Estimates, from a fitted model

ML-estimated band-gap energy [eV]:
NbH6C2SeBr5, 1.91
Zn0.6Mn0.4S, 3.22
Eu2Ni3Se6O18, 2.80
NiC2N1.92O0.08, 2.23
LaN5O14, 4.67
NaY0.4Sc0.6O2, 5.98
Sr3V3BrO10, 2.83
FeBi2I2O11, 2.21
K2Ti3Eu2O10, 2.87
ScInS3 (Cmc2_1), 2.23
Cs2.76Na0.24Bi2 (C2/c), 0.25
Ta2S5, 0.81
RbAg2.95Ba0.05Se2, 1.00
BV2Bi0.99Nd0.01O8, 2.46
GaAs0.4Sb0.6, 0.72
LiI0.95Cl0.05O3, 4.34
HfLa2CoO6 (P2_1/c), 2.44
Cd0.25Mg0.75Cu2SiS4, 2.98
NaSr2AlO4, 5.33
Mg0.99Zn0.01O, 7.67
Cd3PSe4I, 2.33
Rb0.06Na0.94NiH3, 1.61
Rb2NaMgGaCl8, 5.82
Al0.82Ga0.18As, 2.23
Zn2Mo0.8W0.2SeO7, 4.21
Ba4Sb3O8Cl, 3.20
Ba3V3ClO10, 3.03
Zn0.9499Cd0.05O, 3.07
IOY, 4.64
Cu2GeSe1.3S1.7, 1.36
BaCu2Ge0.1Sn0.9Se4 (P3_1), 1.65
Ba4YCuSe6, 2.09